Machine-learning estimates:

ML-r2SCAN+rVV10 predicts that amorphous Se42Ga17S41 (remark: a learned potential made the glass) has a formation energy E_f of -0.20 eV/atom.

ML-r²SCAN gives amorphous Co22Fe23B32Si23 (remark: a learned potential made the glass) a formation energy E_f of -0.07 eV/atom.

ML-r2SCAN+rVV10 predicts that melt-quenched amorphous 57SiO2–22GeO2–21ZrO2 (mol%) (remark: a learned potential made the glass) has a formation energy E_f of -2.81 eV/atom.

ML-r2SCAN+rVV10 gives amorphous Zr47N53 at 2.488 g/cm³ (remark: a learned potential made the glass) a formation energy E_f of -1.83 eV/atom.